# Values estimated by a neural network for real and hypothetical materials (not simulated directly)

compound & theory & n-type Schottky barrier [eV] \\
\hline
Pt3Sn(111) on KTaO3(110) (cubic perovskite structure) & ML-r2SCAN+rVV10 with HSE06 band edges & 0.02 \\
Ir(111)/YAlO$_{3}$(001) stack & ML-r2SCAN+rVV10 with HSE06 band edges & 3.99 \\
Co(0001)/corundum-structured In$_{2}$O$_{3}$(0001) stack & ML-r2SCAN+rVV10 with HSE06 band edges & -0.25 \\
Cu(001)/ZnTiO$_{3}$(0001) stack & ML-r2SCAN+rVV10 with HSE06 band edges & 1.83 \\
Ir(001) on Ga2O3(11−20) (corundum structure) & ML-r2SCAN+rVV10 with HSE06 band edges & 1.16 \\
Cr(110)/LaOCl(001) stack & ML-r2SCAN+rVV10 with HSE06 band edges & 1.39 \\
Ni(111)/CeO$_{2}$(110) stack & ML-r2SCAN+rVV10 with HSE06 band edges & 0.90 \\
TiAl(101)/MgSiN$_{2}$(010) stack & ML-r2SCAN+rVV10 with HSE06 band edges & 2.49 \\
CoAl(110)/Ti-terminated CaTiO$_{3}$(010) stack & ML-r2SCAN+rVV10 with HSE06 band edges & 0.40 \\
Ni(111) on CaMoO4(112) (scheelite structure) & ML-r2SCAN+rVV10 with HSE06 band edges & 0.77 \\
NiAl(110)/rutile-structured SiO$_{2}$(110) stack & ML-r2SCAN+rVV10 with HSE06 band edges & 3.43 \\
Ir(001) on LaAlO3(10−10) (rhombohedral perovskite structure) & ML-r2SCAN+rVV10 with HSE06 band edges & 2.57 \\
Zn(0001)/SrF$_{2}$(111) stack & ML-r2SCAN+rVV10 with HSE06 band edges & 3.39 \\
Ni(111) on BaWO4(101) (scheelite structure) & ML-r2SCAN+rVV10 with HSE06 band edges & 2.50 \\
W(110)/TeO$_{2}$(100) stack & ML-r2SCAN+rVV10 with HSE06 band edges & 2.03 \\
Os(0001)/NaF(110) stack & ML-r2SCAN+rVV10 with HSE06 band edges & 3.76 \\
Rh(001)/PbWO$_{4}$(001) stack & ML-r2SCAN+rVV10 with HSE06 band edges & 1.91 \\
CuPd(110)/Y$_{2}$O$_{3}$(110) stack & ML-r2SCAN+rVV10 with HSE06 band edges & 2.82 \\
Os(0001)/InTaO$_{4}$($\bar{1}$11) stack & ML-r2SCAN+rVV10 with HSE06 band edges & 2.20 \\
Ga(010)/corundum-structured Al$_{2}$O$_{3}$(01$\bar{1}$2) stack & ML-r2SCAN+rVV10 with HSE06 band edges & 3.86 \\
Ir(001)/4H-structured SiC(10$\bar{1}$0) stack & ML-r2SCAN+rVV10 with HSE06 band edges & 1.91 \\
Ag(111)/BaO(110) stack & ML-r2SCAN+rVV10 with HSE06 band edges & 1.29 \\
Ag(111) on YOF(0001) (rhombohedral oxyfluoride structure) & ML-r2SCAN+rVV10 with HSE06 band edges & 3.15 \\
CuPd(110)/ZnWO$_{4}$(010) stack & ML-r2SCAN+rVV10 with HSE06 band edges & 0.89 \\
Co(0001)/SnO(001) stack & ML-r2SCAN+rVV10 with HSE06 band edges & -0.29 \\
La(111) on SrF2(110) (fluorite structure) & ML-r2SCAN+rVV10 with HSE06 band edges & 1.91 \\
TiN(001)/Ta$_{2}$O$_{5}$(111) stack & ML-r2SCAN+rVV10 with HSE06 band edges & 0.61 \\
Pt$_{3}$Sn(111)/TiO2-terminated BaTiO$_{3}$(001) stack & ML-r2SCAN+rVV10 with HSE06 band edges & 0.40 \\
Pt$_{3}$Sn(111)/LaInO$_{3}$(100) stack & ML-r2SCAN+rVV10 with HSE06 band edges & 2.03 \\
Al(001)/Zr-terminated SrZrO$_{3}$(010) stack & ML-r2SCAN+rVV10 with HSE06 band edges & 1.26 \\
Cu(111)/rutile-structured TiO$_{2}$(101) stack & ML-r2SCAN+rVV10 with HSE06 band edges & 0.42 \\
Ru(0001)/Y$_{2}$Si$_{2}$O$_{7}$(110) stack & ML-r2SCAN+rVV10 with HSE06 band edges & 2.51 \\